Properties predicted by machine learning for possibly hypothetical materials (not calculations).

cubic MgS2O7 [Pa-3] by ML-DFT-r2SCAN => bulk modulus B_0 60 GPa
monoclinic Mg2YO3 [P2_1/m] by ML-r2SCAN+U+rVV10 => bulk modulus B_0 141 GPa
Ac2Zr12CdTe8H16 [R-3m] by ML-r2SCAN+rVV10 => bulk modulus B_0 92 GPa
Sr2RuSbO6 [P21/c] by ML-DFT-r2SCAN => bulk modulus B_0 166 GPa